Estimates for ideal, clean interfaces

Hf(0001)/Al2O3(100) (β-gallia type) interface by ML-r²SCAN+rVV10 (remark: this method failed a lab check: a work of adhesion's change between two substrates) -> interfacial cleavage energy 1.31 J m-2
4H SiC(10-10) on I41/a SrAu2O4(100) by ML-r²SCAN+rVV10 -> work of separation (WoS) 4.21 J m-2
Fm-3m NaCl(100) on P-4m2 InGaP2(100) [zincblende (110)] by ML-r²SCAN+rVV10 -> work of separation (WoS) 0.36 J m-2
Rh(111) on Ti-ended Ti2SC(0001) (211 MAX structure) by ML-r²SCAN+rVV10 (remark: this method has passed no lab check, and failed one on pairs that react) -> interfacial cleavage energy 5.84 J m-2
PtCoO2(01-12) [R-3m] on a Cu2ZnGeSe4(101) [I-42m] substrate by ML-r²SCAN+rVV10 (remark: this method failed a lab check: work of separation) -> work of separation (WoS) 1.33 J m-2
Pmmn Ag3Sn(100) on Cmcm NiB(111) by ML-r²SCAN+rVV10 -> work of separation (WoS) 1.92 J m-2
Ti3InN(111) [Pm-3m] on a ZrTe3(001) [P21/m] substrate by ML-r²SCAN+rVV10 -> work of separation (WoS) 1.65 J m-2
Re(0001) [P63/mmc] on a CoGe(100) [C2/m] substrate by ML-r²SCAN+rVV10 -> work of separation (WoS) 4.08 J m-2
RuAl(110) [Pm-3m] on a Bi2Se3(0001) [R-3m] substrate by ML-r²SCAN+rVV10 (remark: this method failed a lab check: work of separation) -> work of separation (WoS) 1.22 J m-2
Pt2B(10-10) [P63/mmc] on an Ag3Sn(100) [Pmmn] substrate by ML-r²SCAN+rVV10 -> work of separation (WoS) 2.33 J m-2
Zr5Si3(10-10) [P63/mcm] on a Rh(110) [Fm-3m] substrate by ML-r²SCAN+rVV10 -> work of separation (WoS) 5.23 J m-2
WC(10-10) [P-6m2] on a SrZrO3(010) [Pnma] substrate by ML-r²SCAN+rVV10 (remark: this method failed a lab check: work of separation) -> work of separation (WoS) 1.5 J m-2
CaCl2(010) [Pnnm] on a BaGeF6(10-10) [R-3m] substrate by ML-r²SCAN+rVV10 -> work of separation (WoS) 0.33 J m-2
Ga2O3(100) [C2/m] on a BiOF(001) [P4/nmm] substrate by ML-r²SCAN+rVV10 -> work of separation (WoS) 0.53 J m-2
Fe3Al2Si4(001) [Cmcm] on a TaRu(110) [P4/mmm] substrate by ML-r²SCAN+rVV10 -> work of separation (WoS) 4.42 J m-2
Pm-3m Sr3BiN(110) on Fm-3m Cs2PtCl6(110) by ML-r²SCAN+rVV10 -> work of separation (WoS) 1.25 J m-2
YSi2(10-11) [P6/mmm] on a TiTc(111) [Pm-3m] substrate by ML-r²SCAN+rVV10 -> work of separation (WoS) 4.39 J m-2
Ga2Te5(100) [I4/m] on a Ba2PCl(01-12) [R-3m] substrate by ML-r²SCAN+rVV10 -> work of separation (WoS) 0.63 J m-2
Tb(0001) [P63/mmc] on a LaCu2(0001) [P6/mmm] substrate by ML-r²SCAN+rVV10 -> work of separation (WoS) 2.87 J m-2
MoTe2(001) [P21/m] on a BaS3(100) [P-421m] substrate by ML-r²SCAN+rVV10 (remark: this method failed a lab check: work of separation) -> work of separation (WoS) 0.29 J m-2
Cu3Au(111)/In2O3(11−20) (corundum type) interface by ML-r²SCAN+rVV10 (remark: this method failed a lab check: a work of adhesion's change between two substrates) -> interfacial cleavage energy 1.29 J m-2
Cmcm CaSO4(010) on P4/nmm NaMgAs(001) by ML-r²SCAN+rVV10 -> work of separation (WoS) 0.32 J m-2
Bi(0001) [R-3m] on a Pd2B(010) [Pnnm] substrate by ML-r²SCAN+rVV10 -> work of separation (WoS) 1.21 J m-2
In(001) [I4/mmm] on a NaAlF4(010) [Cmcm] substrate by ML-r²SCAN+rVV10 (remark: this method failed a lab check: work of separation) -> work of separation (WoS) 0.19 J m-2